# Values estimated by a neural network for materials that may not exist (not first-principles results)

When Ag1 Ca2 Cu1 Mo24 P7 Zn1 (P4/mmm, No. 123) is calculated with ML-r²SCAN, the shear elastic modulus is 82 GPa.
We ran ML-r²SCAN on Ge1 Mg2 Rh5 (Pbam, No. 55) and found that its shear elastic modulus is 80 GPa.
When Mo1 Ta1 Zr1 (P3m1, No. 156) is calculated with ML-r²SCAN, the shear elastic modulus is 52 GPa.
When Hf5 In4 Te7 Tl2 (I4/mmm, No. 139) is calculated with ML-r2SCAN+rVV10, the shear elastic modulus is 29.3 GPa.